These calculated values have been blurred a little, so none is exact

| Crystal | Symmetry | System | Functional | (+1/+2) double donor level above the valence band [eV] |
|---|---|---|---|---|
| monoclinic HfO2 | P21/c | W on Hf's site next to interstitial H | approximate HSE06 | 3.43 |